# Surrogate-model predictions for materials that may not exist

## La2Si2O7 (space group P41212)
ML-DFT-r2SCAN results
estimated E_gap: 5.36 eV

## RbNa3Ti2TlCuO8 (space group P1), neutral O vacancy, O-rich
ML-DFT-r2SCAN results
formation energy: 2.90 eV

## SrGe4O9 (space group #150), Sr interstitial migration, ion charge: 2, path: the easiest
ML-r2SCAN on a learned potential's paths results
migration energy: 0.99 eV

## TiAl(101) on top of Bi2Se3(0001)
ML-r2SCAN+rVV10 results
remark: this method failed a lab check
work of interfacial separation: 1.62 J/m2

## CsKLiBiO3(100) slab (space group #11)
ML-DFT-r2SCAN results
ionization potential (IP): 3.68 eV

## crystalline Ti3Ta in contact with ZrO2
ML-DFT-r2SCAN results
remark: a learned potential made the glass; this method failed a lab check
effective work function: 3.61 eV

## h-BN monolayer supported on Y(10-10)
ML-r2SCAN+rVV10 with HSE06 band edges results
remark: this method failed a lab check
electron injection barrier: 1.41 eV

## FeSe (space group P63mc), neutral Fe vacancy, Fe-rich
ML-DFT-r2SCAN results
formation energy: 0.83 eV